Properties predicted by machine learning for known or invented materials

ML-r2SCAN+rVV10 with HSE06 band edges gives HfSe2(0001)/AgGaS2(101) a valence band discontinuity ΔEv (positive if higher in HfSe2) of 0.1 eV.

ML-r2SCAN+rVV10 with HSE06 band edges predicts that R-3m CuGaO2(01-12) on I-42d ZnSiAs2(100) has a valence band discontinuity ΔEv (positive if higher in CuGaO2) of -0.8 eV.

ML-r2SCAN+rVV10 with HSE06 band edges predicts that LiI(111)/RbAlF4(001) has a valence band discontinuity ΔEv (positive if higher in LiI) of 2.9 eV.

ML-r2SCAN+rVV10 with HSE06 band edges predicts that R-3c Ba3W2O9(01-12) on P42/nmc ZrO2(001) has a valence band discontinuity ΔEv (positive if higher in Ba3W2O9) of 0.4 eV.

ML-r2SCAN+rVV10 with HSE06 band edges predicts that BiOBr(001)/GaAs(100), coincidence cell 2 has a valence band discontinuity ΔEv (positive if higher in BiOBr) of -3.2 eV.

ML-r2SCAN+rVV10 with HSE06 band edges gives Ge2Sb2Te5(0001)/TeO2(110) a valence band discontinuity ΔEv (positive if higher in Ge2Sb2Te5) of 1.5 eV.

ML-r2SCAN+rVV10 with HSE06 band edges predicts that K2O(110)/Mg2Sn(110), coincidence cell 3 has a valence band discontinuity ΔEv (positive if higher in K2O) of -2.9 eV.

ML-r2SCAN+rVV10 with HSE06 band edges predicts that SnO(001)/cubic HfO2(110), coincidence cell 2 has a valence band discontinuity ΔEv (positive if higher in SnO) of 2.2 eV.

ML-r2SCAN+rVV10 with HSE06 band edges predicts that Na2HgO2(001)/SiGe(110) has a valence band discontinuity ΔEv (positive if higher in Na2HgO2) of -0.6 eV.

ML-r2SCAN+rVV10 with HSE06 band edges predicts that Pnma BaH2(001) on F-43m GaSb(111)A has a valence band discontinuity ΔEv (positive if higher in BaH2) of -2.5 eV.

ML-r2SCAN+rVV10 with HSE06 band edges gives CaNb2O4(010)/cubic SrSnO3(100) a valence band discontinuity ΔEv (positive if higher in CaNb2O4) of 3.4 eV.

ML-r2SCAN+rVV10 with HSE06 band edges predicts that MgTi2O5(110)/NdN(100) (remark: 4f levels left out) has a valence band discontinuity ΔEv (positive if higher in MgTi2O5) of -2.9 eV.

ML-r2SCAN+rVV10 with HSE06 band edges predicts that BiCuS2(100)/ZnSnF6(01-12) has a valence band discontinuity ΔEv (positive if higher in BiCuS2) of 5.8 eV.

ML-r2SCAN+rVV10 with HSE06 band edges gives monoclinic Ga2O3(100)/Rb2TeCl6(111) a valence band discontinuity ΔEv (positive if higher in Ga2O3) of -0.9 eV.

ML-r2SCAN+rVV10 with HSE06 band edges predicts that ZrS3(001)/CuAlSe2(110) has a valence band discontinuity ΔEv (positive if higher in ZrS3) of -1.0 eV.

ML-r2SCAN+rVV10 with HSE06 band edges predicts that RuAs2(001)/SrTiO3(110), coincidence cell 2 has a valence band discontinuity ΔEv (positive if higher in RuAs2) of 2.6 eV.